Estimates for ideal, clean interfaces

Crystal  Functional  Work of interfacial separation [J m-2]
Cs₂GeF₆(111) [Fm3̄m] with a Zr₂N₂S(0001) [P6₃/mmc] overlayer  ML-r2SCAN+rVV10  0.31